Surrogate-model predictions

ML-HSE06 hybrid DFT gives B on Hf's site next to Li on Hf's site in monoclinic HfO2 [P21/c] (remark: shallow levels aren't counted) a (2-/-) defect level above the top of the valence band of 1.43 eV.